Estimates for ideal, clean interfaces

orthorhombic SrCO₃ (101)/trigonal SrSb₂O₆ (101̄2) interface by ML-r2SCAN+rVV10 => work of interfacial separation 1.1 J/m²
cubic YIr₂ (100)/cubic CuI (100) interface by ML-r2SCAN+rVV10 (remark: this method failed a lab check: work of separation) => work of interfacial separation 1.4 J/m²